{"compound": "tetragonal CuGa2AsSe2", "space_group": "I-4m2", "system": "point defect Cr_Cu", "method": "ML-HSE06", "remark": "further charges may be stable", "(+/0) charge transition level above the VBM [eV]": 0.60}
{"compound": "trigonal Ba6NiPd", "space_group": "P-31c", "method": "ML-r²SCAN", "predicted bandgap energy [eV]": 0.00}
{"compound": "Mg5Co2O7", "space_group": "Cmc21", "system": "(310) surface", "method": "ML-r²SCAN", "surface energy [J/m2]": 1.12}
{"compound": "Ge0.03125Si0.96875/AlP0.5As0.5 heterostructure on a (001) Si0.875Ge0.125 substrate", "method": "ML-HSE06 + spin-orbit coupling", "remark": "this method failed a lab check", "VBO (Si0.96875Ge0.03125 − AlAs0.5P0.5) [eV]": 0.38}
{"compound": "rhombohedral AlSn2NbO6", "space_group": "R3", "system": "(0001)-oriented surface", "method": "ML-r²SCAN", "ionization potential [eV]": 5.23}
{"compound": "trigonal SrSnV2O8", "space_group": "P-3m1", "method": "ML-r²SCAN", "CBM effective mass [mₑ]": 3.3}
{"compound": "tetragonal Pd9Au2In", "space_group": "P4/mmm", "system": "(100)-oriented surface", "method": "an ML model of the study of adsorption in HSE06 (starting from r2SCAN's structures)", "hybrid-DFT (HSE06) adsorption energy for *H [eV]": -0.64}
{"compound": "Im-3m K(100) on Ia-3 Ho2O3(100)", "method": "ML-r2SCAN+rVV10", "remark": "this method failed a lab check", "interfacial work of separation [J/m2]": 1.04}
{"compound": "monoclinic Ba3Pd3Ga", "space_group": "C2/m", "method": "ML-r²SCAN", "G [GPa]": 12.8}
{"compound": "a-(ZnO)0.39(WO3)0.37(GeO2)0.24", "method": "ML-r2SCAN+rVV10", "remark": "a learned potential made the glass", "density (d) [g/cm3]": 5.47}
{"compound": "amorphous La73Al18Si9 oxynitride with 40% N", "method": "ML-r²SCAN", "remark": "a learned potential made the glass", "energy of formation per atom [eV per atom]": -2.49}
{"compound": "crystalline Nb3VN4/amorphous ZrO2", "method": "ML-r²SCAN", "remark": "a learned potential made the glass", "work of separation W_sep without relaxation [J/m2]": 2.14}